formula  symmetry  functional  modulus of rigidity [GPa]
SrCaMgAgAu4  I4mm  ML-r²SCAN  21
Mn3TaO8  P-4m2  ML-r²SCAN  77
CaAs2O6  C2/c  ML-r2SCAN+U  27
Zr3Ti2Co3Ge3C3  R3m  ML-r2SCAN+rVV10  105
C10H9N3O2  P-1  ML-r2SCAN+U  6
La6MgB3Ir5Pt  Pmma  ML-r²SCAN  39
LiLa2Ge3  Fmmm  ML-r²SCAN  51
HfBa2O  Cmmm  ML-r²SCAN  12
ZnInAsTe  Pmn21  ML-r²SCAN  27
HfAlC  Fd-3m  ML-r²SCAN  124
YSc7Ga4CuSn  R3m  ML-r²SCAN  43
Ac2AsO2  Immm  ML-r²SCAN  28
PtCu3Au  C2/c  ML-r²SCAN  50
Zr3P  P4_2/n  ML-r²SCAN  68
Ag2HgMoS4  Pca2_1  ML-r²SCAN  9
Ge8O13  R-3  ML-r2SCAN+U  44
TcMn6Os  P1  ML-r²SCAN  73
Pt9ZnAl17  I-4m2  ML-r²SCAN  42
Mg4PdO5  I4/m  ML-r2SCAN+rVV10  108
TiWNi6  P-6m2  ML-r²SCAN  101
NaSr3Al3Ge2O12  P-1  ML-r²SCAN  41
SnWO3  Cmcm  ML-r2SCAN+rVV10  59
LiTaO2(OH)2  P2_1  ML-r²SCAN  39
TiFe3CuTe3  P-3  ML-r²SCAN  21